Machine-learning estimates, not calculations

Q: What does ML-predicted r2SCAN+rVV10 give for Ba(110) on a Ti-ended TiB₂(0001) substrate (remark: this method has passed no lab check, and failed one on pairs that react)?
A: The separation work is 1.98 J/m2.

Task: estimate the ML-predicted r2SCAN+rVV10 result for Be(0001) on a ZrN(001) substrate (remark: this method has passed no lab check, and failed one on pairs that react).
Answer: separation work 2.28 J/m2